To the reader: each result here is what a machine-learned model estimates the named functional would give, not a calculation or measurement. Some random noise has been added.

System: a defect pair of B replacing Ge and Cu replacing Ge in zinc-blende SiGe (an ordered alloy); functional: ML-HSE06; pair binding energy (positive if bound) for neutral pair from neutral constituents: 0.3 eV.
Turning to a Ge vacancy neighboring a C-on-Ge substitution in zinc-blende SiGe (compositionally ordered alloy), the ML-HSE06 binding energy for neutral pair from neutral constituents (energy released on pairing) amounts to 0.2 eV.
Within the ML-HSE06 approximation, the binding energy of the complex for neutral defects (positive if bound) for As on Si's site next to C on Ge's site in zinc-blende SiGe (F-43m, an ordered alloy) takes the value 0.1 eV.
With ML-HSE06, the incremental interstitial binding energy for the Cu interstitial trapped by a dopant-vacancy complex of composition Ga2V in Si (remark: all defects neutral) is 2.7 eV.
Based on ML-HSE06, the binding energy (positive = bound) for neutral pair from neutral constituents for Re on Ge's site next to interstitial Sc in zinc-blende SiGe (F-43m, an ordered alloy) is estimated at 2.0 eV.
Density functional theory with ML-HSE06 puts the pairing energy (neutral defects, energy released on pairing) for a Zr–Ba defect pair (Zr_{Ge}–Ba_{Ge}) in germanium (Ge) at 2.34 eV.
The table lists the ML-HSE06 pair binding energy (neutral defects, energy released on pairing) for a tantalum–niobium defect pair (Ta_i–Nb_i) in α-germanium as 1.8 eV.
With exchange and correlation described by ML-HSE06, the complex binding energy for neutral defects (positive = bound) for interstitial Al next to interstitial Pd in diamond cubic Si (Fd-3m) is 1.0 eV.
At the ML-HSE06 level, the total binding energy for a dopant-vacancy complex of composition SbSi2V in diamond-cubic Ge (Fd-3m, cubic) (remark: all defects neutral) is 1.70 eV.
At the ML-HSE06 level, the cluster binding energy (isolated neutral vacancy and dopants minus the neutral cluster) for a vacancy decorated with one B and one S on adjacent substitutional sites in diamond-cubic Ge (Fd-3m) is about 2.4 eV.
Turning to the Al_Si–Mo_i pair in silicon-I, the ML-HSE06 binding energy of the complex for neutral defects (positive if bound) amounts to 1.46 eV.
The ML-HSE06 functional places the trap binding energy (last interstitial only, all species neutral, positive if trapped) for the Mn_i defect added to a dopant-vacancy complex of composition TeV in diamond cubic Si (#227) at 3.40 eV.
